compound, space group, functional, mean electron effective mass [electron masses]
La2CdTe4, I-42d, ML-r2SCAN+rVV10, 0.54
HfO(TeO4), Pnma, ML-r2SCAN meta-GGA, 0.62
Si8H6AgN3O2, P21/c, ML-r2SCAN+rVV10, 1.43
RbZnCl3, Cmc21, ML-r2SCAN+rVV10, 0.45
Na2KPuI6, P-1, ML-r2SCAN+rVV10, 31
Bi3Au5Se2S6O4, Cmcm, ML-r2SCAN+rVV10, 0.46
Sr2LaNb4Bi3O18, C2/m, ML-r2SCAN meta-GGA, 0.78
BaRa7H4N4, C2, ML-r2SCAN meta-GGA, 0.74